Crystal & Space group & Case & Functional & Remark & (+/0) CTL above the VBM [eV] \\
\hline
Cu2CdSiTe4 & I-42m & Ca on Cu's site & ML-HSE & further charges may be stable & 1.28 \\
Ca3ZnO4 & Pm-3m & interstitial Zn & ML-r2SCAN with HSE06 band edges & further charges may be stable & 3.00 \\
ScTaO4 & P2/c, no. 13 & N_O defect & ML-r2SCAN with HSE06 band edges & further charges may be stable & 1.83 \\
AlGd3N4 & Cm, no. 8 & Mg_Al defect & ML-r2SCAN with HSE06 band edges & further charges may be stable & 0.14 \\
K3ZnH5 & I4/mcm, no. 140 & Al_Zn defect & ML-r2SCAN with HSE06 band edges & further charges may be stable & 3.58 \\
GaTaO4 & P2/c, no. 13 & W_Ta defect & ML-DD-RSH-CAM & further charges may be stable & 4.24 \\
CdSnP2 & I-42d, no. 122 & In_Cd defect & ML-HSE & further charges may be stable & 1.19 \\
wakefieldite (YVO4) & - & Sc_Y defect & ML-r2SCAN with HSE06 band edges & further charges may be stable & 0.58 \\
Ga3AlSb4 & P-43m & Pd on Al's site & ML-r2SCAN+rVV10 with HSE06 band edges & further charges may be stable & 0.05 \\
MnSb2S4 & Pnma, no. 62 & Ge_Mn defect & ML-HSE & further charges may be stable & 0.80 \\
Na2PtH6 & Fm-3m, no. 225 & Mg_Na defect & ML-r2SCAN with HSE06 band edges & further charges may be stable & 4.48 \\
MoSe2 & P63/mmc, no. 194 & F_Se defect & ML-HSE & further charges may be stable & 0.61 \\